ML-HSE06 with spin–orbit coupling gives the In0.3125Ga0.6875As0.75Sb0.25/In0.875Al0.125P0.8125Sb0.1875 interface (substrate: GaAs(001)) (remark: this method failed a lab check) a CBM of In0.875Al0.125P0.8125Sb0.1875 relative to In0.3125Ga0.6875As0.75Sb0.25 of 0.15 eV.

ML-r2SCAN+rVV10 gives B2TeF6 (space group P41) an effective mass of a hole (m*h) of 3.4 m₀.

an ML model of a dielectric-dependent hybrid with spin–orbit coupling gives the β-Ga0.75Al1.25O3/β-In0.5Al0.5GaO3 interface (substrate: β-Al0.5Ga1.5O3(001)) (remark: this method failed a lab check) a VBM of β-Al1.25Ga0.75O3 relative to β-Al0.5In0.5GaO3 of -0.50 eV.

ML-DFT (r2SCAN) gives Sr5Si2N6 (space group C2/c) a static dielectric constant of 19.6.

ML-DFT (r2SCAN) predicts that a neutral missing vanadium atom in ZnV2O6 (space group C2/m) (V-rich) has a defect formation enthalpy ΔHf of 11.55 eV.

ML-DFT (r2SCAN) predicts that Y5Cu4 (space group Pnma) has a shear modulus of 19.8 GPa.

ML-r2SCAN+rVV10 with HSE06 band edges predicts that Zn on the Cd site in ZnCdSe2 (space group Pmc2_1) (in the growth that favours it most) (remark: further charges may be stable) has a defect formation energy at mid-gap of 0.02 eV.

ML-hybrid DFT (HSE06) predicts that the (001) TbInSiO5 surface (space group P4/ncc) (from the bulk band edges) (remark: 4f levels left out) has an ionisation energy of 7.11 eV.

ML-r2SCAN+rVV10 predicts that Li2PdGe (space group F-43m) has a shear modulus of 39.1 GPa.

ML-r2SCAN+rVV10 predicts that the (110) KBiCl4 surface (space group C2/c) has a specific surface energy of 0.19 J m-2.

ML-DFT (r2SCAN) gives Y3Rh7Si4 (space group Pbca) a predicted energy gap of 0.00 eV.

ML-DFT (r2SCAN) gives Al20.3Hf13.8Zr6.5O35.6N23.7 glass (remark: a learned potential made the glass) a low-frequency dielectric constant of 17.1.